A fitted model's guesses (not simulated directly)

## NiSb2 in contact with c-BN(110)
ML-r²SCAN results
interface energy: 3.8 J/m²

## amorphous Ta0.6Sc0.4O2.1 on InAs
ML-r2SCAN with hybrid band edges results
remark: a learned potential made the glass; this method failed a lab check
electron barrier: 2.9 eV

## β-Al0.25In0.25Ga1.5O3/β-Al1.25In0.5Ga0.25O3 interface on β-Al0.75In0.25GaO3(001)
an ML model of a dielectric-dependent hybrid + SOC results
remark: this method failed a lab check
electron barrier from the first layer into the second: 0.4 eV

## GdSbO4 [#141]
ML-r2SCAN+U results
shear modulus: 46 GPa